# Values estimated by a neural network for possibly hypothetical materials (not calculations)

When Zn₂Li₃Ir₃ (space group Pm, no. 6) is calculated with ML-r2SCAN meta-GGA, the compression modulus is 132 GPa.
When Lu₃TlGePdRh₃ (space group Cm, no. 8) is calculated with ML-r²SCAN+rVV10, the compression modulus is 129 GPa.
We ran ML-r²SCAN+rVV10 on KNaYBi3Se7 (space group P-1) and found that its compression modulus is 36.0 GPa.
When Sr₂GaNbO₆ (space group Fm-3m, no. 225) is calculated with ML-r2SCAN meta-GGA, the compression modulus is 182 GPa.
When TlNi₃TePdAu (space group Cm, no. 8) is calculated with ML-r2SCAN meta-GGA, the compression modulus is 92 GPa.
We ran ML-r2SCAN meta-GGA on Ra3Bi2O6 (space group I4/mmm) and found that its compression modulus is 73 GPa.
When KRbY₂Br₄F₄ (space group Amm2, no. 38) is calculated with ML-r²SCAN+rVV10, the compression modulus is 26.0 GPa.
When LaGeSe3 (space group Pmm2) is calculated with ML-r2SCAN meta-GGA, the compression modulus is 44.3 GPa.
We ran ML-DFT (PBEsol) on Zr₇WO₁₆ (space group Immm, no. 71) and found that its compression modulus is 219 GPa.
We ran ML-r2SCAN meta-GGA on InMo2N3 (space group R3m) and found that its compression modulus is 228 GPa.
We ran ML-r2SCAN meta-GGA on CaCr₆Ge₆ (space group Amm2, no. 38) and found that its compression modulus is 80 GPa.
We ran ML-r²SCAN+U on Sr3AcNbFeO8 (space group Amm2) and found that its compression modulus is 128 GPa.